Machine-learning estimates for possibly hypothetical materials (not simulated directly)

Calculations on triclinic Na3Li3La4Sc2Se12 in P-1, no. 2 with ML-HSE06 hybrid DFT yield a predicted energy gap of 2.52 eV.